| compound | space group | case | theory | median relaxation time of heat-carrying phonons [ps] |
|---|---|---|---|---|
| YHfSeN2 | Pc | at 300 K | ML-r²SCAN | 11 |
| Ba2TeBr2 | Pnma | at 300 K | ML-r2SCAN+rVV10 | 7 |